Surrogate-model predictions

Fm-3m Cu(100) on Ia-3 Sc2O3(100) by ML-predicted r²SCAN+rVV10 (remark: this method failed a lab check: work of separation) => work of separation 1.2 J/m²
hexagonal Cr₂AlC(0001)/cubic Fe(110) junction by ML-predicted r²SCAN+rVV10 => work of separation 5.7 J/m²
P63/mmc Mo2GaC(0001) on Fm-3m TaC(100) by ML-predicted r²SCAN+rVV10 => work of separation 3.8 J/m²
fcc Cu(100)/CrB-type TaB(001) junction by ML-predicted r²SCAN+rVV10 => work of separation 3.7 J/m²
perovskite GdGaO₃(100)/cubic La₂Hf₂O₇(110) junction by ML-predicted r²SCAN+rVV10 => work of separation 1.3 J/m²
tetragonal Hf₃Si₂(100)/tetragonal Si₃Ge(112) [diamond structure (110)] junction by ML-predicted r²SCAN+rVV10 (remark: this method failed a lab check: work of separation) => work of separation 3.2 J/m²
orthorhombic VB(001)/hexagonal Ta₂AlC(0001) junction by ML-predicted r²SCAN+rVV10 => work of separation 5.6 J/m²
Fm-3m HoTe(100) on F-43m GaP(100) by ML-predicted r²SCAN+rVV10 (remark: this method failed a lab check: work of separation) => work of separation 1.2 J/m²
fcc Cu(100)/orthorhombic antiperovskite Sr₃SiO(010) junction by ML-predicted r²SCAN+rVV10 (remark: this method failed a lab check: work of separation) => work of separation 1.2 J/m²
TaN(112̄0) [P6̄m2]/cubic LaPd₃(111) junction by ML-predicted r²SCAN+rVV10 => work of separation 3.4 J/m²
cementite-type Cr₃C(011)/cubic GeTe(100) junction by ML-predicted r²SCAN+rVV10 (remark: this method failed a lab check: work of separation) => work of separation 3 J/m²
TaN(101̄0) [P6̄m2]/L10 MnPt(001) junction by ML-predicted r²SCAN+rVV10 => work of separation 3.6 J/m²